Approximate values from a learned model for materials that may not exist (not calculations):

Ga2HfO5 in C2/c by ML-HSEsol → predicted band gap 5.09 eV
AgMg2InS4 in Pmn21 by ML-HSE06 hybrid DFT → predicted band gap 2.92 eV
KTcF8 in P4/nmm by ML-HSE06 hybrid DFT → predicted band gap 2.57 eV
Y2MoO3(SO3)3 in P-1 by ML-HSE06 hybrid DFT → predicted band gap 2.78 eV
Mn3Cu2O3F10 in Pm by ML-HSE06 hybrid DFT → predicted band gap 2.04 eV
Ba2ScNpS6 in C2 by ML-HSE06 hybrid DFT → predicted band gap 1.50 eV
PaTi2SbO9 in P3m1 by ML-HSE06 hybrid DFT → predicted band gap 3.98 eV
AlBN2 in R-3m by ML-HSE06 hybrid DFT → predicted band gap 4.11 eV
Co2Ni3As2 in Ibam by ML-HSE06 hybrid DFT → predicted band gap 0.00 eV
Y2PtGa2 in C2/m by ML-HSE06 hybrid DFT → predicted band gap 0.00 eV
NaTaWN4 in P21/m by ML-HSE06 hybrid DFT → predicted band gap 2.40 eV
C12H8CuN4O2 in P-1 by ML-HSE06 hybrid DFT → predicted band gap 3.27 eV
FrLiHgO2 in P4/nmm by ML-HSE06 hybrid DFT → predicted band gap 3.21 eV
SrCdPo2 in Pnma by ML-HSE06+D3 → predicted band gap 1.02 eV
In3GaAu2Se5S in I-4 by ML-evGW0 → predicted band gap 1.17 eV
Y2CoPdO6 in P1 by ML-HSE06 hybrid DFT → predicted band gap 2.13 eV
C8H20ClCrNO3 in C2 by ML-HSE06 hybrid DFT → predicted band gap 4.75 eV
CaO2 in I4/mmm by ML-PBE0 → predicted band gap 5.88 eV
Sr3Ta6Si4O26 in P-62m by ML-HSE06 hybrid DFT → predicted band gap 4.72 eV
Sc2GaN3 in Imm2 by ML-HSE06 hybrid DFT → predicted band gap 1.73 eV
MgSi4C4O in Pc by ML-HSE06 hybrid DFT → predicted band gap 3.44 eV
Na5F4Cl in P-1 by ML-HSE06 hybrid DFT → predicted band gap 7.42 eV
RbKSn2Sb2 in P3m1 by ML-GW (G₀W₀@r²SCAN) → predicted band gap 0.90 eV
CuMnTeO5F in Pna21 by ML-HSE06 hybrid DFT → predicted band gap 2.59 eV
CrV3O8 in P1 by ML-HSE06 hybrid DFT → predicted band gap 1.85 eV
Rb2MnF5 in P4/mmm by ML-HSE06 hybrid DFT → predicted band gap 4.15 eV
ScPd4Al3 in R-3m by ML-HSE06 hybrid DFT → predicted band gap 0.00 eV
La2Pd2O5 in P42/m by ML-HSE06 hybrid DFT → predicted band gap 2.88 eV
MgIrTa2O8 in C2/c by ML-HSE06 hybrid DFT → predicted band gap 1.53 eV
MgSnSe in P-3m1 by ML-HSE06 hybrid DFT → predicted band gap 0.00 eV
Sc2Ti4SnO13 in P-1 by ML-HSE06 with spin-orbit coupling → predicted band gap 4.21 eV
MgMo2O7 in P21 by ML-HSE06 hybrid DFT → predicted band gap 5.16 eV